Estimates, from a fitted model

# ML-estimated enthalpy of formation from the elements [eV/atom]; ML-estimated room-temperature thermal conductivity [W/(m K)]; ML-estimated volume per atom [Å³]; ML-estimated point of fusion [K]; ML-estimated Debye temperature Θ_D [K]
Sn₂Cu₃: -0.04, 56, 16.62, 860, 280
OsF₃: -1.5, 3.87, 13.02, 799, 220
sulfur dichloride (SCl₂): -0.26, 1.97, 27.7, 293, 150
nickel orthotitanate (Ni₂TiO₄): -2.1, 6.1, 10.27, 2041, 580
TcBr: -0.31, 3.44, 23.1, 955, 170
europium(II) bromide (EuBr₂): -2.4, 1.02, 31.8, 1044, 160
hafnium monosulfide (HfS): -1.6, 22.7, 17.12, 2474, 340
ClFe₂: -0.46, 5.5, 16.01, 1119, 260
GaCu₃: -0.13, 126, 12.45, 1128, 320
Zr₁₅In₇Sn₁₂Au₃: -0.63, 7.5, 21.7, 1639, 290
CuCaSe₂: -1.1, 6.6, 22.2, 1207, 220
Rh₂FeP: -0.55, 13.2, 12.79, 1524, 350
CsP3: -0.38, 1.70, 32.2, 838, 160
Hf₂SnMoC₂: -0.69, 16.7, 14.76, 2375, 370
Ca₈Y₃: 0.01, 23.0, 40.2, 1028, 220
Li₂Nb₂CoO₇: -2.5, 1.88, 10.67, 1533, 510
Cs₈Zn₂FeCl₁₄: -2.0, 0.59, 33.2, 756, 150
Ta₂Mn₃Si: -0.39, 6.4, 13.39, 2072, 410
V6RhS8 (space group R-3): -1.1, 2.41, 15.81, 1620, 390
CaBi₄: -0.36, 12.2, 31.8, 722, 120
BaNaMgBH₈: -0.40, 2.28, 11.58, 916, 400
HoRuSeF₅: -2.7, 1.88, 15.48, 1133, 260
B₅ClO₇ (space group #73): -2.5, 5.4, 11.65, 894, 540
YSi₂Te₂: -0.76, 9.7, 26.3, 1412, 230
TaCo₂N: -0.50, 17.5, 10.71, 1779, 400
Sm₀.₉₄Yb₀.₀₆CoO₂.₉₈₂: -2.6, 3.79, 10.60, 2053, 470
K₆CaO₄: -1.6, 1.89, 20.2, 1152, 320
SrRh₂O₄: -1.7, 5.2, 11.59, 1862, 420
DyNb₂Ga₉: -0.40, 24.2, 17.14, 1447, 380
Ba₆Zr₃P₄S₂₇: -1.4, 1.00, 25.7, 1303, 230
SnCl4: -1.1, 1.25, 31.7, 290, 130
tungsten monoxide (WO): -1.1, 25.3, 11.25, 2202, 390